Output of a DFT surrogate for real and hypothetical materials

[ML-HSE06 + SOC] junction between Ge and Si0.15625Ge0.84375 on a (001) Si0.4375Ge0.5625 substrate (remark: this method failed a lab check): barrier height for holes going from Ge to Si0.15625Ge0.84375 = 0.17 eV